Output of a DFT surrogate for known or invented materials (not simulated directly):

ML-r2SCAN meta-GGA predicts that C5Hf4Mo9V9 (I41/amd, No. 141) has a net magnetic moment μ of 0.000 μB/atom.
ML-r2SCAN+rVV10 predicts that At4OScTl (C2, No. 5) has a net magnetic moment μ of 0.000 μB/atom.
ML-r2SCAN meta-GGA predicts that O6Sb3Sc (P-1, No. 2) has a net magnetic moment μ of 0.000 μB/atom.
ML-r2SCAN+rVV10 gives La3NV (Cmcm, No. 63) a net magnetic moment μ of 0.001 μB/atom.